AgBiGe2S6 [C2/c]
functional: ML-r²SCAN+rVV10
n-type DOS effective mass: 0.92 m_e

orthorhombic KSCN [Pnma]
functional: ML-r²SCAN+rVV10
n-type DOS effective mass: 2.07 m_e